Output of a DFT surrogate for materials that may not exist (not first-principles results):

compound  space group  system  method  surface energy [J/m2]
VTeSe4  C2/m  (910) surface  ML-r²SCAN+rVV10  0.23
triclinic BiGa3BaB2O10 (10-1)  No. 2  -  ML-DFT-r2SCAN  0.73